InAl2MgRbP4 (space group Amm2, no. 38) by ML-r2SCAN meta-GGA -> shear modulus 27 GPa
Be2La2SiO7 (space group P-421m, no. 113) by ML-r2SCAN meta-GGA -> shear modulus 82 GPa
FOsB (space group Pmma, no. 51) by ML-r2SCAN meta-GGA -> shear modulus 65 GPa
AgPtRb (space group Cmmm, no. 65) by ML-r2SCAN meta-GGA -> shear modulus 20 GPa
MgLuCsTe3 (space group Cmcm, no. 63) by ML-r2SCAN meta-GGA -> shear modulus 12 GPa
HfSr2SiO6 (space group Fm-3m, no. 225) by ML-r2SCAN meta-GGA -> shear modulus 129 GPa
Zr15Hf4P6O53 (space group R3, no. 146) by ML-r2SCAN meta-GGA -> shear modulus 73 GPa
HgAu2Sb2 (space group Cmcm, no. 63) by ML-r²SCAN+rVV10 -> shear modulus 17 GPa
MoHf2O (space group Cc, no. 9) by ML-r2SCAN meta-GGA -> shear modulus 94 GPa
Hf3O2S4 (space group Pnnm, no. 58) by ML-r²SCAN+rVV10 -> shear modulus 53 GPa
NiTlKF6 (space group P-31c, no. 163) by ML-r²SCAN+U -> shear modulus 14 GPa
Cu4Y3Si2 (space group P-62m, no. 189) by ML-r2SCAN meta-GGA -> shear modulus 46 GPa